Estimates for ideal, clean interfaces

ML-predicted r2SCAN+rVV10 run on fcc Co (111)/tetragonal Ta2Ni (211) finished: work of separation = 4.85 J/m²
ML-predicted r2SCAN+rVV10 run on Pm-3m YAg(100) on P-62m TaN(10-10) finished: work of separation = 4.1 J/m²
ML-predicted r2SCAN+rVV10 run on cubic ZrN (100)/cubic Li2AgSb (110) (remark: this method failed a lab check: work of separation) finished: work of separation = 1.22 J/m²
ML-predicted r2SCAN+rVV10 run on MAX-phase Ti2AlN (0001)/antiperovskite Sr3BiN (110) (remark: this method failed a lab check: work of separation) finished: work of separation = 1.14 J/m²
ML-predicted r2SCAN+rVV10 run on Fm-3m SrF2(111) on F-43m BeS(111)B finished: work of separation = 0.89 J/m²
ML-predicted r2SCAN+rVV10 run on P-62m Pd2Ge(11-21) on Pbcm PbO(100) (remark: this method failed a lab check: work of separation) finished: work of separation = 0.67 J/m²
ML-predicted r2SCAN+rVV10 run on rhombohedral LaCuO3 (01-12)/rhombohedral YI3 (0001) (remark: this method failed a lab check: work of separation) finished: work of separation = 0.33 J/m²
ML-predicted r2SCAN+rVV10 run on orthorhombic LaRh (010)/cubic HfN (100) finished: work of separation = 1.48 J/m²
ML-predicted r2SCAN+rVV10 run on trigonal Ti6O (10-10)/hexagonal Re (10-10) finished: work of separation = 5.09 J/m²
ML-predicted r2SCAN+rVV10 run on rhombohedral Y2C (0001)/hcp Lu (10-11) finished: work of separation = 2.09 J/m²
ML-predicted r2SCAN+rVV10 run on Ca(111) on Li2O(110) (antifluorite structure) (remark: this method failed a lab check: a work of adhesion's change between two substrates) finished: work of separation = 0.88 J/m²
ML-predicted r2SCAN+rVV10 run on tetragonal Zr5Te4 (100)/hexagonal Ti (10-11) finished: work of separation = 1.85 J/m²
ML-predicted r2SCAN+rVV10 run on cubic BaS (100)/cubic CdSe (100) finished: work of separation = 0.68 J/m²
ML-predicted r2SCAN+rVV10 run on hexagonal Co (0001)/cubic V3Ge (111) finished: work of separation = 4.26 J/m²
ML-predicted r2SCAN+rVV10 run on orthorhombic Sr2Si (001)/cubic ZnS (100) finished: work of separation = 1.56 J/m²
ML-predicted r2SCAN+rVV10 run on tetragonal Ta2Ni (110)/cubic InAs (111)A (remark: this method failed a lab check: work of separation) finished: work of separation = 2.93 J/m²